ML-r2SCAN with hybrid band edges gives the interface between a-Nb0.8P0.2O1.7 and 4H-SiC (remark: a learned potential made the glass; this method failed a lab check) an electron injection barrier of 0.0 eV.